Estimates from a network trained on simulations for possibly hypothetical materials:

[ML-r2SCAN+rVV10] glassy CN:H (47 at.% C, 26 at.% N and 27 at.% H, 1.986 g/cc) (remark: a learned potential made the glass): formation energy per atom = -0.10 eV/atom
[ML-r²SCAN] Y2ScRhAl3Si2 in Amm2: modulus of rigidity (G) = 79 GPa
[ML-HSE06] C3H3O2N4I in P-1, point defect V_{N} (remark: further charges may be stable): (0/-) thermodynamic transition level above the valence band edge = 2.12 eV
[ML-r²SCAN] glassy CoGeB (atomic ratio Co:Ge:B = 53:14:33) (remark: a learned potential made the glass): formation energy per atom = 0.00 eV/atom
[ML-r2SCAN+rVV10] melt-quenched amorphous TaZnSnGe (atomic ratio Ta:Zn:Sn:Ge = 45:28:21:6) (remark: a learned potential made the glass): formation energy per atom = 0.15 eV/atom
[ML-r²SCAN] BaInHO2 in C2/c: bulk modulus = 63 GPa
[ML-r²SCAN] Cu7Zn3 in C2/m: bulk modulus = 148 GPa
[ML-HSE06 with spin–orbit coupling] junction between Si0.78125Ge0.21875 and Si0.625Ge0.375, strained to Ge (001) (remark: this method failed a lab check): conduction band lineup (Si0.625Ge0.375 measured from Si0.78125Ge0.21875) = 0.14 eV